These calculated values have been blurred a little, so none is exact

Q: What does approximate hybrid DFT (HSE06) give for Si on C's site next to vanadium (V, which isn't a vacancy) on Si's site in 4H-SiC in P63mc?
A: The (0/-) acceptor level above the valence band is 2.79 eV.

Task: estimate the approximate HSE06 result for the Sr_Hf-Ta_Hf complex in polar orthorhombic HfO2 (remark: some electrons of Sr_Hf–Ta_Hf(-4) may be the host's own; some electrons of Sr_Hf–Ta_Hf(-5) may be the host's own; Sr_Hf–Ta_Hf(-5) may not be converged).
Answer: ε(-4/-5) referenced to the valence band edge 6.07 eV